Surrogate-model predictions

{"compound": "monoclinic ordered Hf0.5Zr0.5O2", "space_group": "Pc", "system": "pair made of a missing zirconium atom and a nitrogen interstitial defect, an ordered alloy", "method": "ML-hybrid DFT (HSE06)", "binding energy (positive if they attract) (v_Zr(-2) + N_i(+1) → v_Zr–N_i(-1)) [eV]": 4.18}
{"compound": "4H-SiC", "system": "pair made of substitutional titanium on the silicon site and substitutional titanium on the silicon site", "method": "estimated hybrid DFT (HSE06)", "binding energy (positive if they attract) (between neutral defects) [eV]": 0.11}
{"compound": "wurtzite AlN", "space_group": "P6_3mc", "system": "pair made of substitutional zinc on the aluminum site and substitutional zirconium on the aluminum site", "method": "ML-estimated hybrid DFT (HSE06)", "binding energy (positive if they attract) (Zn_Al(-1) + Zr_Al(0) → Zn_Al–Zr_Al(-1)) [eV]": 0.18}
{"compound": "monoclinic HfO2", "system": "pair made of a nickel interstitial defect and interstitial oxygen", "method": "estimated hybrid DFT (HSE06)", "binding energy (positive if they attract) (Ni_i(+1) + O_i(-2) → Ni_i–O_i(-1)) [eV]": 0.97}
{"compound": "hexagonal La2O3", "space_group": "P-3m1", "system": "pair made of substitutional carbon on the oxygen site and substitutional cadmium on the lanthanum site", "method": "surrogate hybrid DFT (HSE06)", "binding energy (positive if they attract) (C_O(0) + Cd_La(-1) → C_O–Cd_La(-1)) [eV]": 0.95}
{"compound": "β-Ga2O3", "space_group": "C2/m", "system": "Zn on Ga's site next to interstitial N", "method": "ML-estimated hybrid DFT (HSE06)", "binding energy (positive if they attract) (Zn_Ga(-1) + N_i(+2) → Zn_Ga–N_i(+1)) [eV]": 1.27}
{"compound": "diamond-cubic Ge", "space_group": "Fd-3m", "system": "Au on Ge's site next to interstitial Li", "method": "estimated hybrid DFT (HSE06)", "binding energy (positive if they attract) (Au_Ge(-2) + Li_i(+1) → Au_Ge–Li_i(-1)) [eV]": 0.81}
{"compound": "θ-Al2O3", "space_group": "C2/m", "system": "In on Al's site next to Lu on Al's site", "method": "estimated hybrid DFT (HSE06)", "binding energy (positive if they attract) (between neutral defects) [eV]": -0.01}
{"compound": "diamond cubic Si", "space_group": "Fd-3m", "system": "pair made of a carbon interstitial defect and interstitial silicon", "method": "ML-estimated hybrid DFT (HSE06)", "binding energy (positive if they attract) (Fermi level at the valence band's top) [eV]": 2.2}
{"compound": "zincblende ZnS", "system": "pair made of substitutional beryllium on the zinc site and substitutional titanium on the zinc site", "method": "ML-estimated hybrid DFT (HSE06)", "binding energy (positive if they attract) (Fermi level at mid-gap) [eV]": 0.13}
{"compound": "cubic GaP", "system": "pair made of a hydrogen interstitial defect and interstitial phosphorus", "method": "ML-hybrid DFT (HSE06)", "binding energy (positive if they attract) (between neutral defects) [eV]": 2.37}
{"compound": "ZnTe", "space_group": "F-43m", "system": "Ca on Zn's site next to a vacancy of Zn", "method": "ML-hybrid DFT (HSE06)", "binding energy (positive if they attract) (Ca_Zn(0) + v_Zn(0) → Ca_Zn–v_Zn(0)) [eV]": 0.39}
{"compound": "zincblende GaAs", "space_group": "F-43m", "system": "pair made of substitutional boron on the gallium site and a potassium interstitial defect", "method": "ML-estimated hybrid DFT (HSE06)", "binding energy (positive if they attract) (between neutral defects) [eV]": -0.06}
{"compound": "periclase (MgO)", "system": "pair made of substitutional zirconium on the magnesium site and a fluorine interstitial defect", "method": "ML-predicted hybrid DFT (HSE06)", "binding energy (positive if they attract) (Fermi level at the valence band's top) [eV]": -0.52}
{"compound": "molybdenite (MoS2)", "space_group": "P6_3/mmc", "system": "pair made of substitutional rhenium on the molybdenum site and a chlorine interstitial defect", "method": "estimated hybrid DFT (HSE06)", "binding energy (positive if they attract) (Re_Mo(0) + Cl_i(0) → Re_Mo–Cl_i(0)) [eV]": 0.66}
{"compound": "C", "space_group": "Fd-3m", "system": "N on C's site next to O on C's site", "method": "ML-predicted hybrid DFT (HSE06)", "binding energy (positive if they attract) (Fermi level at mid-gap) [eV]": 2.95}
{"compound": "rutile SnO2", "space_group": "P42/mnm", "system": "Ga on Sn's site next to interstitial Fe", "method": "ML-hybrid DFT (HSE06)", "binding energy (positive if they attract) (Ga_Sn(-1) + Fe_i(+2) → Ga_Sn–Fe_i(+1)) [eV]": 1.5}
{"compound": "monoclinic ZrO2", "space_group": "P21/c", "system": "As on O's site next to Te on O's site", "method": "ML-hybrid DFT (HSE06)", "binding energy (positive if they attract) (As_O(+3) + Te_O(0) → As_O–Te_O(+3)) [eV]": 1.73}
{"compound": "anatase TiO2", "space_group": "I4_1/amd", "system": "pair made of substitutional chlorine on the oxygen site and substitutional lanthanum on the titanium site", "method": "surrogate hybrid DFT (HSE06)", "binding energy (positive if they attract) (Cl_O(+3) + La_Ti(-1) → Cl_O–La_Ti(+2)) [eV]": 0.49}
{"compound": "alpha-quartz SiO2", "system": "pair made of substitutional scandium on the silicon site and substitutional scandium on the silicon site", "method": "surrogate hybrid DFT (HSE06)", "binding energy (positive if they attract) (Fermi level at mid-gap) [eV]": -1.17}
{"compound": "bixbyite In2O3", "system": "pair made of substitutional calcium on the indium site and substitutional silicon on the indium site", "method": "estimated hybrid DFT (HSE06)", "binding energy (positive if they attract) (between neutral defects) [eV]": 2.66}
{"compound": "beta-Si3N4", "space_group": "P6_3/m", "system": "pair made of substitutional scandium on the silicon site and substitutional strontium on the silicon site", "method": "surrogate hybrid DFT (HSE06)", "binding energy (positive if they attract) (Sc_Si(-1) + Sr_Si(0) → Sc_Si–Sr_Si(-1)) [eV]": 0.52}
{"compound": "B4 ZnO", "system": "pair made of substitutional zirconium on the zinc site and interstitial zinc", "method": "surrogate hybrid DFT (HSE06)", "binding energy (positive if they attract) (Zr_Zn(+2) + Zn_i(+2) + 2 e⁻ → Zr_Zn–Zn_i(+2)) [eV]": -0.63}
{"compound": "monoclinic InGaZnO4", "space_group": "P2/m", "system": "pair made of substitutional silver on the indium site and a missing zinc atom, an ordered alloy", "method": "ML-hybrid DFT (HSE06)", "binding energy (positive if they attract) (Ag_In(0) + v_Zn(+1) → Ag_In–v_Zn(+1)) [eV]": 0.92}
{"compound": "C-type Y2O3", "system": "pair made of substitutional gallium on the yttrium site and substitutional gallium on the yttrium site", "method": "ML-predicted hybrid DFT (HSE06)", "binding energy (positive if they attract) (Ga_Y(-2) + Ga_Y(0) → Ga_Y–Ga_Y(-2)) [eV]": 0.57}
{"compound": "ZB InP", "system": "pair made of substitutional silver on the indium site and a cobalt interstitial defect", "method": "surrogate hybrid DFT (HSE06)", "binding energy (positive if they attract) (Ag_In(-2) + Co_i(+1) → Ag_In–Co_i(-1)) [eV]": 0.96}
{"compound": "hexagonal GaN", "system": "pair made of substitutional cadmium on the gallium site and substitutional phosphorus on the gallium site", "method": "ML-estimated hybrid DFT (HSE06)", "binding energy (positive if they attract) (Cd_Ga(-1) + P_Ga(+2) → Cd_Ga–P_Ga(+1)) [eV]": 1.18}
{"compound": "ZrSiO4", "space_group": "I41/amd", "system": "interstitial F next to interstitial F", "method": "ML-predicted hybrid DFT (HSE06)", "binding energy (positive if they attract) (F_i(-1) + F_i(-1) → F_i–F_i(-2)) [eV]": 0.08}
{"compound": "zircon-type HfSiO4", "system": "pair made of substitutional molybdenum on the silicon site and a missing hafnium atom", "method": "ML-estimated hybrid DFT (HSE06)", "binding energy (positive if they attract) (between neutral defects) [eV]": 5.72}
{"compound": "tetragonal SnO", "system": "pair made of a cobalt interstitial defect and a hydrogen interstitial defect", "method": "surrogate hybrid DFT (HSE06)", "binding energy (positive if they attract) (Co_i(+1) + H_i(+1) → Co_i–H_i(+2)) [eV]": 0.05}
{"compound": "antiferrodistortive SrTiO3", "system": "pair made of substitutional boron on the strontium site and a copper interstitial defect", "method": "surrogate hybrid DFT (HSE06)", "binding energy (positive if they attract) (Fermi level at the conduction band's bottom) [eV]": 1.01}
{"compound": "zincblende AlAs", "system": "pair made of substitutional selenium on the arsenic site and a beryllium interstitial defect", "method": "surrogate hybrid DFT (HSE06)", "binding energy (positive if they attract) (Fermi level at the valence band's top) [eV]": -1.03}